crystal & symmetry & method & result \\
\hline
C₁₃H₁₄F₃NO₃ & #194 & ML-r²SCAN & electronic permittivity by r2SCAN 2.46 \\
Zn₂Si₄O₉ & #1 & ML-HSE & electronic permittivity 2.56 \\
HfSe2S & P21/m & ML-HSE & electronic permittivity 8.4 \\
Al₆C₃N₂ & #166 & ML-r²SCAN & electronic permittivity by r2SCAN 6.40 \\
Ba2CeMnO5 & P-1 & ML-HSE & electronic permittivity 4.26 \\
V₁₀Cs₅O₂₇F & #6 & ML-r²SCAN & electronic permittivity by r2SCAN 3.64 \\
NbFrB₂O₆ & #31 & ML-r²SCAN & electronic permittivity 3.28 \\
Ca3MgNb2O9 & P21/m & ML-r²SCAN & electronic permittivity 4.32 \\
Cu₃O₅ & #15 & ML-HSE & electronic permittivity 10.4 \\
WRb₂Br₆ & #12 & ML-HSE & electronic permittivity 3.59 \\
NbAgTeO₆ & #163 & ML-HSE & electronic permittivity 4.15 \\
Y3GaO6 & Cmc21 & ML-HSE & electronic permittivity 3.66 \\